Machine-learning estimates, not calculations

{"formula": "Ba3GeO(010)/In2S3(001)", "xc": "ML-estimated r²SCAN+rVV10", "work of separation [J/m²]": 1.11}
{"formula": "LaCrO3(100)/cubic ZnS(110)", "xc": "ML-estimated r²SCAN+rVV10", "work of separation [J/m²]": 1.39}